Machine-learning estimates for known or invented materials (not simulated directly):

Calculations on the interface between RhBi and zinc telluride (110) with ML-r2SCAN meta-GGA yield an interface energy of 0.57 J/m².